Machine-learning estimates, not calculations

Task: estimate the ML-estimated r2SCAN+rVV10 result for tetragonal SnO(001) on top of tetragonal SrWO4(001).
Answer: interface separation energy 0.4 J/m2

Q: What does ML-estimated r2SCAN+rVV10 give for cubic LaSn3(100) on top of cubic CdTe(100) (remark: this method failed a lab check: work of separation)?
A: The interface separation energy is 1.1 J/m2.

Task: estimate the ML-estimated r2SCAN+rVV10 result for hexagonal V2AlC(0001) on top of cubic BeSe(110) (remark: this method failed a lab check: work of separation).
Answer: interface separation energy 2.2 J/m2

Q: What does ML-estimated r2SCAN+rVV10 give for I4/mcm Mo2B(001) on I41md NbAs(001)?
A: The interface separation energy is 5.1 J/m2.

Task: estimate the ML-estimated r2SCAN+rVV10 result for orthorhombic MoP2(010) on top of orthorhombic SrSi6N8(010) (remark: this method failed a lab check: work of separation).
Answer: interface separation energy 1.2 J/m2

Q: What does ML-estimated r2SCAN+rVV10 give for rhombohedral MgCN2(01-12) on top of rhombohedral Ga2O3(10-11)?
A: The interface separation energy is 0.9 J/m2.

Task: estimate the ML-estimated r2SCAN+rVV10 result for chalcopyrite-type CuPN2(101) on top of cubic KBr(100).
Answer: interface separation energy 0.8 J/m2

Task: estimate the ML-estimated r2SCAN+rVV10 result for the K(110)/Zr-terminated orthorhombic perovskite-structured CaZrO3(010) interface (remark: this method failed a lab check: a work of adhesion's change between two substrates).
Answer: work of interfacial separation per unit area 0.6 J/m2

Q: What does ML-estimated r2SCAN+rVV10 give for trigonal PtSe2(0001) on top of 6H SiC(0001)A (remark: this method failed a lab check: work of separation)?
A: The interface separation energy is 0.9 J/m2.

Q: What does ML-estimated r2SCAN+rVV10 give for Pm-3m LuPd(100) on Pm-3m SmRh(100)?
A: The interface separation energy is 4.5 J/m2.

Q: What does ML-estimated r2SCAN+rVV10 give for fcc Rh(100) on top of orthorhombic LaOS(201) (remark: this method failed a lab check: work of separation)?
A: The interface separation energy is 2 J/m2.

Task: estimate the ML-estimated r2SCAN+rVV10 result for cubic ZrO2(111) on top of SiC(111)B (F-43m).
Answer: interface separation energy 2.2 J/m2

Q: What does ML-estimated r2SCAN+rVV10 give for the Tl(0001)/Si3N4(0001) (β-silicon nitride type) interface (remark: this method failed its lab check)?
A: The work of interfacial separation per unit area is 0.8 J/m2.

Task: estimate the ML-estimated r2SCAN+rVV10 result for orthorhombic Pt2Ge3(001) on top of kagome CoSn(10-10).
Answer: interface separation energy 2.5 J/m2

Q: What does ML-estimated r2SCAN+rVV10 give for hexagonal C(0001) on top of cubic SrCl2(111) (remark: this method failed a lab check: work of separation)?
A: The interface separation energy is 0.1 J/m2.

Q: What does ML-estimated r2SCAN+rVV10 give for AlB2-type YSi2(11-20) on top of tetragonal Ta5Ge3(110)?
A: The interface separation energy is 3.1 J/m2.